All results below come from a machine-learned surrogate that estimates what the named method would give; none is a calculation or measurement. Some random noise has been added.

Going by ML-predicted HSE06, the binding energy for neutral defects (isolated defects minus complex) for Ta on Ge's site next to Zr on Ge's site in zinc-blende SiGe (F-43m, an ordered alloy) should be about 0.64 eV.
As for the Ni<sub>i</sub>-Ta<sub>Ge</sub> associate in diamond-cubic Ge, the binding energy E<sub>b</sub> (neutral pair from neutral constituents, positive = bound) with ML-predicted HSE06 comes out at about 1.8 eV.
At the ML-predicted HSE06 level, the E$_b$ (positive means attraction) for neutral defects for a Hf–Pt defect pair (Hf$_{Ge}$–Pt$_{i}$) in diamond-cubic Ge (Fd$\bar{3}$m) is 2.44 eV.
The ML-predicted HSE06 value of the pair binding energy (energy released on pairing) for neutral pair from neutral constituents for a defect pair of substitutional In on the Si site and substitutional Pt on the Ge site in zinc blende SiGe (F$\bar{4}$3m, an ordered alloy) is 0.3 eV.
Using ML-predicted HSE06, we find that the overall binding energy for the N2C2V cluster in germanium (remark: all defects neutral) is about 4.1 eV.
